Machine-learning estimates

Calculations on amorphous Cu33Zr53Au7Si7 with ML-r2SCAN meta-GGA (remark: a learned potential made the glass; the modulus is about 15% above a fully relaxed glass's) yield a Young's modulus (Y) of 84 GPa.
Calculations on YSrSiOx glass (Y:Sr:Si = 51:30:19) with ML-r2SCAN+rVV10 (remark: a learned potential made the glass) yield a formation energy of -3.53 eV/atom.
With ML-r2SCAN+rVV10, we obtain for orthorhombic Cd2MgSe3 (#44) a compression modulus of 53 GPa.
With an ML model of a dielectric-dependent hybrid with spin–orbit coupling, we obtain for the NaTaO3/CaHfO3 heterojunction grown on NaTaO3(001) (remark: this method failed a lab check) a CBM of CaHfO3 relative to NaTaO3 of 2.32 eV.
Calculations on substitutional Mg on the Li site (Mg_Li) in orthorhombic BLi3S3 (#62) with ML-HSE06 hybrid DFT (remark: further charges may be stable) yield a (+/0) charge transition level above the VBM of 3.39 eV.
Calculations on the (310) surface of Ba2MgGa2P4 (C2/m) with an ML model of the study of adsorption in HSE06 (starting from r2SCAN's structures) yield a H2O adsorption energy (HSE06) of -0.65 eV.
Calculations on tetragonal AuGa12La2 (#125) with ML-r2SCAN meta-GGA yield an estimated E_g of 0.00 eV.
Calculations on the (001) monoclinic As6Ca3Ge2Mg2 surface (#12) with ML-r2SCAN meta-GGA yield a VBM depth below vacuum of 4.12 eV.
Calculations on trigonal F6NiSnZn (#149) with ML-r2SCAN+U and HSE06 yield a total (electronic + ionic) dielectric constant of 19.5.
Calculations on a neutral missing S atom (v_S) in triclinic Ge2PtRb6S8 (#2) (S-rich) with ML-r2SCAN+rVV10 yield a ΔE_f of 1.87 eV.
With an ML model of the study of adsorption in HSE06 (starting from r2SCAN+rVV10's structures), we obtain for the (-112) triclinic Cl8H2RbSb surface (#2) a CO adsorption energy (HSE06) of -0.07 eV.
Calculations on amorphous Ti61Si31Cu8 with ML-r2SCAN meta-GGA (remark: a learned potential made the glass) yield a formation energy of -0.42 eV/atom.
With ML-HSE06 hybrid DFT, we obtain for orthorhombic Ag2S2SeSn (#44) an estimated E_g of 0.81 eV.
With an ML model of a learned potential, we obtain for Ge–As–Se–S glass (19 at.% Ge, 47 at.% As, 23 at.% Se and 11 at.% S) a ρ_mass of 4.23 g/cm3.
With ML-r2SCAN+rVV10, we obtain for P-4m2 Ga2AsP(001) [zincblende (100)] on Fd-3m La2Zr2O7(110) (remark: this method failed a lab check) a work of separation (WoS) of 0.92 J m⁻².
Calculations on a film of crystalline TaTiN2 on a-HfO2, with 2 interfacial O atoms per nm² with ML-r2SCAN meta-GGA (remark: a learned potential made the glass) yield an unrelaxed work of adhesion of 3.55 J m⁻².
Calculations on Si(100) with a V2C overlayer with ML-r2SCAN with HSE06 band edges (remark: this method failed a lab check) yield an n-type barrier height of 0.47 eV.
Calculations on cubic As4Ca4Si (#218) with ML-r2SCAN+rVV10 yield a κ_L (avg., isotopically pure, 300 K, r2SCAN-BTE) of 2.63 W/mK.
With ML-HSE06 with spin–orbit coupling, we obtain for the MgS0.1875Se0.8125/MgS0.1875Se0.75Te0.0625 heterojunction grown on GaAs0.375Sb0.625(001) (remark: this method failed a lab check) a VBM of MgS0.1875Se0.8125 relative to MgS0.1875Se0.75Te0.0625 of -0.37 eV.
Calculations on a pair of Li_Au and Au_Li antisite defects in tetragonal AuLi5O4 (#82) (charge: 0) with ML-r2SCAN meta-GGA yield an E_f (close antisite pair) of 1.53 eV.
With ML-r2SCAN with HSE06's shift, we obtain for Ge–Sb–S glass (13 at.% Ge, 52 at.% Sb and 35 at.% S) (remark: a learned potential made the glass; this method failed a lab check) an estimated Tauc optical gap of 0.46 eV.
Calculations on a pair of Sc_Ti and Ti_Sc antisite defects in orthorhombic ScSeTi3 (#62) (charge: 0) with ML-r2SCAN meta-GGA yield an E_f (close antisite pair) of 0.64 eV.
With ML-DFT (PBEsol), we obtain for trigonal Ca7Mn8Se16Sn (#164) a formation energy from the elements of -1.03 eV/atom.
Calculations on the Tl(10-10)/1L MoS2 junction with ML-r2SCAN+rVV10 with HSE06 band edges (remark: this method failed a lab check) yield an n-type barrier height of 0.24 eV.